Estimates, from a fitted model

# ML-estimated high-frequency relative permittivity; ML-estimated atomic volume Ω [Å³]; ML-estimated heat of formation [eV/atom]; ML-estimated total thermal conductivity [W/(cm K)]
Ba2SeO 4.40, 28.5, -2.61, 0.022
RbYbBr4 2.86, 35.6, -2.10, 0.0077
hafnium yttrium oxide Hf0.9Y0.1O1.9 4.39, 11.62, -3.87, 0.032
CdSc2O4 3.90, 12.75, -3.20, 0.072
YI3O9 (P21/c) 4.06, 15.25, -1.05, 0.013
H2SrP2Se7 5.6, 23.9, -0.51, 0.010
In1.4Al0.6O3 3.69, 11.62, -2.36, 0.09
magnesium indium oxide Mg3In2O6 3.36, 11.72, -2.49, 0.10
barium magnesium iron sulfide Ba2Mg2Fe12S22 8.7, 20.3, -0.83, 0.027
MnBi0.36Sb1.64Te4 (R-3m, #166) 30.7, 30.3, -0.25, 0.011
SrSmAlO4 (I4/mmm) 3.83, 12.38, -3.58, 0.034
RbPd2F5 3.01, 15.90, -1.93, 0.022
IF3 2.93, 17.30, -1.33, 0.011
manganese silver tin selenide MnAg2SnSe4 7.8, 26.6, -0.42, 0.0066
lead magnesium niobium oxide Pb1.83Mg0.3Nb1.7O6.39 5.7, 13.92, -2.31, 0.011
I3N 7.1, 36.8, 0.35, 0.011
cadmium zinc arsenide Cd0.88Zn0.12As2 11.1, 25.0, -0.10, 0.017
Al0.56In0.0285B0.41C0.0015N 4.06, 9.70, -1.35, 0.10
praseodymium gadolinium sulfide PrGdS3 7.3, 23.2, -2.35, 0.013
Sm0.9Tb0.1N 10.4, 15.91, -1.74, 0.032
scandium bromide ScBr3 3.78, 30.5, -1.99, 0.017
iron tungsten oxide Fe2W3O8 5.7, 11.21, -1.85, 0.053
Nb2Cu0.95Sr0.05O6 5.1, 11.49, -2.44, 0.028
calcium cadmium oxide Ca0.27Cd0.73O 4.69, 13.17, -1.87, 0.046